Properties predicted by machine learning for real and hypothetical materials (not calculations).

At the ML-HSE06 level, a F dopant on a S site in trigonal WMoS4 (space group P-3m1) (remark: further charges may be stable) shows a (0/+1) defect level above the top of the valence band of 0.5 eV.
At the ML-DD-RSH-CAM level, a F vacancy defect in monoclinic HgAlF5 (space group C2/c) (remark: further charges may be stable) shows a (0/+1) defect level above the top of the valence band of 6.6 eV.